Estimated by a model fitted to DFT

compound	theory	remark	work of separation [J/m²]
Imma BaAg2(011) on Imm2 Cu2GeTe3(121)	surrogate r2SCAN+rVV10	-	1.7
rhombohedral Ga₂O₃(0001) with a hexagonal Nb₂GaC(0001) overlayer	surrogate r2SCAN+rVV10	this method failed a lab check: work of separation	2.2
P4/nmm HfSiS(001) on Pm-3m HfRu(110)	surrogate r2SCAN+rVV10	-	1.9
rhombohedral RbTmO₂(0001) with a rhombohedral Th₃N₄(0001) overlayer	surrogate r2SCAN+rVV10	-	0.3
spinel ZnCr₂O₄(100) with a rock-salt KF(100) overlayer	surrogate r2SCAN+rVV10	-	0.8
cubic YbHg(110) with a hexagonal WN(10-12) overlayer	surrogate r2SCAN+rVV10	-	2.9
cubic KMgF₃(100) with a cubic GaP(100) overlayer	surrogate r2SCAN+rVV10	-	0.7
monoclinic BiO₂(100) with a cubic BaNbO₃(111) overlayer	surrogate r2SCAN+rVV10	this method failed a lab check: work of separation	5.6
tetragonal BaHfN₂(001) with a rhombohedral SrCN₂(01-12) overlayer	surrogate r2SCAN+rVV10	-	0.8
orthorhombic Cu₂GeTe₃(121) with an orthorhombic IrSi(011) overlayer	surrogate r2SCAN+rVV10	-	1.3
Pm-3m LaPb3(110) on Pnma SrHfO3(001)	surrogate r2SCAN+rVV10	this method failed a lab check: work of separation	1.1
P21/c MoO2(100) on Pm-3m ZrIr3(111)	surrogate r2SCAN+rVV10	-	2.6
Ce(001) on MoB(112) (α-MoB structure)	surrogate r2SCAN+rVV10	this method has passed no lab check, and failed one on pairs that react	3.4
P-31m Ta2N(10-10) on Fd-3m MgCu2(110)	surrogate r2SCAN+rVV10	-	3.4
Imm2 Cu2GeTe3(121) on C2/m SrBi2O4(100)	surrogate r2SCAN+rVV10	this method failed a lab check: work of separation	0.3
trigonal Hf₂N₂S(0001) with an orthorhombic Pt₂Ge₃(100) overlayer	surrogate r2SCAN+rVV10	this method failed a lab check: work of separation	1.5
cubic CuI(110) with an α-Ti₂Se(100) overlayer	surrogate r2SCAN+rVV10	this method failed a lab check: work of separation	1.5
hexagonal FeSn(10-10) with a cubic MgAu(110) overlayer	surrogate r2SCAN+rVV10	-	1.8
Fd-3m Bi2Ir2O7(110) on C2/c LiTa3O8(110)	surrogate r2SCAN+rVV10	this method failed a lab check: work of separation	0.8
monoclinic MnPS₃(001) with a cubic NbN(100) overlayer	surrogate r2SCAN+rVV10	this method failed a lab check: work of separation	0.9
hexagonal BeO(10-10) with an orthorhombic Sr₂Sn(001) overlayer	surrogate r2SCAN+rVV10	-	0.9
α-GaGeTe(0001) with a monoclinic Ta₆S(001) overlayer	surrogate r2SCAN+rVV10	this method failed a lab check: work of separation	1.9
tetragonal AlGaAs₂(100) [zincblende (110)] with a cubic ScPd₃(100) overlayer	surrogate r2SCAN+rVV10	this method failed a lab check: work of separation	2.3
rhombohedral YOF(0001) with a hexagonal ZnO(0001)A overlayer	surrogate r2SCAN+rVV10	-	1